Surrogate-model predictions for real and hypothetical materials (not simulated directly)

Calculations on the cubic PbS (110)/L-Mg2NF (001) interface with ML-r²SCAN+rVV10 (remark: this method failed a lab check) yield a work of interfacial separation of 0.66 J m-2.